| compound | space group | system | theory | remark | result |
|---|---|---|---|---|---|
| melt-quenched amorphous 29.9Al2O3-54.5SrO-15.6SiO2 (mol%) | - | - | an ML model of a learned potential | - | mass per unit volume 3.54 g/cm3 |
| MgSc2GeN4 | Cmc21 | (010) surface | ML-r2SCAN | - | ionization energy 4.24 eV |
| orthorhombic Mn6FeRu | Cmmm | neutral manganese vacancy, Mn-rich regime | ML-r2SCAN | - | formation energy 1.74 eV |
| NaInS2(10-14) (R-3m)/MgTi2O5(110) (Cmcm) stack | - | - | ML-r2SCAN+rVV10 with HSE06 band edges | - | valence-band offset (NaInS2 minus MgTi2O5) 1.56 eV |
| tetragonal Y3Ni2B2N3 | I4/mmm | - | ML-r2SCAN | - | G 116 GPa |
| amorphous Sb12Si9S68Te11 | - | - | ML-r2SCAN+D3 | a learned potential made the glass | E_form -0.17 eV atom⁻¹ |
| TaC(100)/1L-MoSi2N4 contact | - | - | ML-r2SCAN+rVV10 with HSE06 band edges | this method failed a lab check | φ_Bn 0.01 eV |
| MgGaAlTe4 | I-4 | - | ML-HSE06 | - | high-frequency dielectric constant ε_∞ 6.94 |
| KCl(100) (Fm-3m)/BaO(100) (Fm-3m) stack | - | - | ML-r2SCAN+rVV10 with HSE06 band edges | - | valence-band offset (KCl minus BaO) -2.73 eV |
| InP3 deposited on AlN(000-1) | - | - | ML-r2SCAN with HSE06 band edges | this method failed a lab check | φ_Bn 2.09 eV |
| tetragonal TiPd2Mg3 | P4mm | - | ML-r2SCAN | - | predicted E_gap 0.00 eV |
| melt-quenched amorphous Y63N37 (2.149 g/cc) | - | - | ML-r2SCAN+rVV10 | a learned potential made the glass | modulus of elasticity 82 GPa |
| rhombohedral Ba7Gd(AlO3)6 | R-3 | - | ML-r2SCAN | without LO-TO splitting | maximum zone-center phonon frequency (no LO-TO splitting) 888 1/cm |
| Hf4C3O | R-3m | (01-18) surface | ML-PBEsol | - | workfunction 2.95 eV |
| In5As3P2 | Cmcm | - | ML-TASK | - | predicted E_gap 0.67 eV |
| tetragonal Hf3As (110) surface | P42/n | - | an ML model of the study of adsorption in HSE06 (starting from r2SCAN's structures) | - | HSE06-calculated chlorine adsorption energy ΔE_Cl -2.65 eV |